V4ScLa3Ra6Ba2O24 (P-1, #2), at T = 300 K; ML-r2SCAN; lattice contribution to thermal conductivity in the isotopically pure limit: 0.82 W/(m K)
Cs3Mn4Au3O9 (I4/mmm), at 300 K; ML-r2SCAN; lattice contribution to thermal conductivity in the isotopically pure limit: 1.70 W/(m K)
Ag2InGaS4 (I-42m); ML-r2SCAN; mean κ_lat at 300 K with no phonon–isotope scattering (r2SCAN phonon BTE): 1.10 W/(m K)
Zn3Ge2P4Te (Cmc2_1, #36); ML-r2SCAN+rVV10; mean κ_lat at 300 K with no phonon–isotope scattering (r2SCAN phonon BTE): 19.4 W/(m K)
VCu2AgTe4 (P-42m, #111), temperature: 300; ML-r2SCAN; mean κ_lat at 300 K with no phonon–isotope scattering (r2SCAN phonon BTE): 3.5 W/(m K)
ordered GaAs0.8P0.2 (I-4, #82), at T = 300 K; ML-r2SCAN+rVV10; lattice contribution to thermal conductivity in the isotopically pure limit: 35 W/(m K)
InY3N4 (Cmcm, #63); ML-r2SCAN; mean κ_lat at 300 K with no phonon–isotope scattering (r2SCAN phonon BTE): 12.9 W/(m K)
GeBa4Te5 (I4/mmm, #139), at T = 300 K; ML-r2SCAN+rVV10; lattice contribution to thermal conductivity in the isotopically pure limit: 1.44 W/(m K)